Machine-learning estimates, not calculations

Within estimated r2SCAN+rVV10, the C15 NdPt$_{2}$(100)/fcc Pt(110) interface is found to have a work of separation of 4.54 J/m².
Within estimated r2SCAN+rVV10, the trigonal Ni$_{2}$In$_{3}$(10$\bar{1}$0)/cubic PrB$_{6}$(111) interface is found to have a work of separation of 1.83 J/m².
Within estimated r2SCAN+rVV10, the hexagonal Sr(10$\bar{1}$0)/monoclinic Nb$_{2}$Se(001) interface is found to have a work of separation of 1.29 J/m².
P63/mmc Ti3Al(10-10) on Fm-3m Co(110) was studied in estimated r2SCAN+rVV10, where its work of separation equals 4.71 J/m².